Within ML-r2SCAN, the CuZn/Si(111) interface, with interfacial Ti is found to have a specific interface energy γi of 0.50 J/m².

amorphous Hf0.8Al0.2O1.9 on SiGe was studied in ML-r2SCAN with hybrid band edges (remark: a learned potential made the glass; this method failed a lab check), where its conduction band step from SiGe to Hf0.8Al0.2O1.9 equals 2.11 eV.

the AlAs1−xSbx (x = 0.75)/CdxMg1−xSe (x = 0.125) heterojunction grown on InP(110) was studied in ML-HSE06 + spin-orbit coupling (remark: this method failed a lab check), where its valence band step from Cd0.125Mg0.875Se to AlAs0.25Sb0.75 equals 2.18 eV.

Within ML-r2SCAN+rVV10, amorphous Al48Zr23La23Pb6 oxynitride with 39% N (remark: a learned potential made the glass) is found to have a formation energy per atom of -2.58 eV atom⁻¹.

Within ML-r2SCAN+rVV10 with HSE06 band edges, a film of Mg2Ge(111) on Si(110), coincidence cell 2 is found to have a valence band step from Si to Mg2Ge of 0.21 eV.

V2Be8Ti9O22 (space group No. 9) was studied in ML-r2SCAN+U, where its elastic shear modulus equals 100 GPa.

Within ML-r2SCAN, a (021)-oriented Mo2PtCa surface (space group No. 63) is found to have a specific surface energy of 1.44 J/m².

a-Ta0.16Sb0.09Te0.65Se0.1 was studied in ML-r2SCAN+D3 (remark: a learned potential made the glass), where its formation energy per atom equals -0.17 eV atom⁻¹.